Ta (110) bonded to TeO2 (101) (paratellurite structure) was studied in ML-r2SCAN+rVV10, where its spacing equals 1.33 Å.
Within ML-r2SCAN+rVV10 shifted to the HSE06 gap, In2SiCl6 [Fm-3m] is found to have a direct absorption at 589 nm of 0.0 per μm.
Within ML-r2SCAN+rVV10, FeSn2 (100) (I4/mcm) on a ZnGeN2 (100) (Pna2_1) substrate is found to have an interface dipole of -0.83 eV.
Within ML-r2SCAN meta-GGA, Sc6Rh5Pt [Cmmm] is found to have a mean sound speed of 2.64 km/s.